# Output of a DFT surrogate (not simulated directly)

amorphous La45Zr25Ta16Hf14 oxynitride with 46% N / ML-r2SCAN with HSE06's shift (remark: a learned potential made the glass; this method failed a lab check) / predicted Tauc bandgap Eg 3.2 eV